Q: What does ML-r²SCAN+rVV10 give for BiCdSbSr<sub>2</sub> (space group Cmc2<sub>1</sub>, no. 36)?
A: The predicted SOC-corrected minimum direct gap is 0.3 eV.

Task: estimate the ML-GW (G0W0@r²SCAN) result for terbium disulfide (space group C2/c, no. 15) (remark: 4f levels left out).
Answer: predicted SOC-corrected minimum direct gap 2.7 eV

Task: estimate the ML-GW (G0W0@r²SCAN) result for Ruddlesden–Popper O<sub>7</sub>Sn<sub>2</sub>Sr<sub>3</sub> (space group Cmc2<sub>1</sub>, no. 36).
Answer: predicted SOC-corrected minimum direct gap 5.0 eV

Task: estimate the ML-r²SCAN+rVV10 result for C28H20N6 (space group P-1).
Answer: predicted SOC-corrected minimum direct gap 2.0 eV

Task: estimate the ML-HSE result for Ac<sub>6</sub>Te<sub>3</sub>H<sub>3</sub>C<sub>2</sub>N<sub>5</sub> (space group Cmc2<sub>1</sub>, no. 36).
Answer: predicted SOC-corrected minimum direct gap 2.0 eV

Q: What does ML-r²SCAN give for bodieite (Bi<sub>2</sub>O<sub>10</sub>STe<sub>2</sub>)?
A: The predicted SOC-corrected minimum direct gap is 3.9 eV.

Task: estimate the ML-r²SCAN+rVV10 result for Bi<sub>2</sub>Fr<sub>2</sub>RaSr (space group P-4m2, no. 115).
Answer: predicted SOC-corrected minimum direct gap 0.5 eV

Task: estimate the ML-r²SCAN+rVV10 result for Ca<sub>3</sub>SnTe<sub>4</sub> (space group P4/mmm, no. 123).
Answer: predicted SOC-corrected minimum direct gap 0.6 eV